Output of a DFT surrogate for real and hypothetical materials (not first-principles results):

We ran ML-r²SCAN on the (110) surface plane of ordered In0.25Al0.75P (P-43m, no. 215) and found that its adsorption energy of H by r2SCAN is 0.4 eV. We ran ML-RPBE on the (0001) surface of Hf3Ir2Ge3 (P-62m) and found that its adsorption energy of O by RPBE is -1.8 eV. When the (0001) surface plane of Sr2AlSe (P6_3/mmc, no. 194) is calculated with ML-r²SCAN, the adsorption energy of NH2 by r2SCAN is -1.6 eV. We ran ML-r²SCAN on the (101) surface of AuSiNS (I4/mmm) and found that its adsorption energy of F by r2SCAN is -0.1 eV.